Surrogate-model predictions

zincblende aluminum arsenide, Cu–Se complex (Cu_Al–Se_As); ML-predicted HSE06 (remark: shallow levels aren't counted); charge-state transition level (1−/0) referenced to the VBM: 0.58 eV
rutile tin dioxide, Hf–Mg complex (Hf_Sn–Mg_Sn); ML-estimated HSE06 (remark: shallow levels aren't counted); charge-state transition level (2−/1−) referenced to the VBM: 1.41 eV
rocksalt magnesium oxide, B–Cl complex (B_Mg–Clᵢ); ML-estimated HSE06 (remark: shallow levels aren't counted); charge-state transition level (1+/2+) referenced to the VBM: 2.49 eV
diamond-cubic Ge (Fd-3m), F on Ge's site next to interstitial Cu; ML-estimated HSE06 (remark: shallow levels aren't counted); charge-state transition level (1−/0) referenced to the VBM: 0.7 eV
wurtzite GaN (P63mc), Lu on Ga's site next to interstitial F; surrogate HSE06 (remark: shallow levels aren't counted); charge-state transition level (0/1+) referenced to the VBM: 0.58 eV
monoclinic hafnia (P2₁/c), F–Nb complex (F_O–Nb_Hf); estimated HSE06 (remark: shallow levels aren't counted); charge-state transition level (2−/0) referenced to the VBM: 5.67 eV
wurtzite AlN (P63mc), Y on Al's site next to interstitial C; ML-estimated HSE06 (remark: shallow levels aren't counted); charge-state transition level (2+/4+) referenced to the VBM: 0.74 eV
ceria (cerium dioxide), Ga–Hf complex (Ga_O–Hf_Ce); ML-predicted HSE06 (remark: shallow levels aren't counted); charge-state transition level (1+/3+) referenced to the VBM: 2.19 eV